Machine-learning estimates, not calculations

Within ML-estimated r2SCAN, the Re interstitial in charge state 0 in hafnon, HfSiO4 is found to have a rate-limiting migration barrier of 1.16 eV.

W migration by the interstitial mechanism in YOF (R-3m) (rhombohedral, charge 0) was studied in ML-predicted HSE06, where its energy barrier for diffusion (excluding formation) equals 1.78 eV.

The -1 state of Ta substituting In and migrating via a In vacancy in bixbyite In2O3 was studied in ML-estimated r2SCAN, where its long-range migration barrier equals 3.13 eV.

Within ML-predicted r2SCAN, As on interstitial sites carrying total charge +3 in BeO (wurtzite) is found to have a diffusion barrier of 2.33 eV.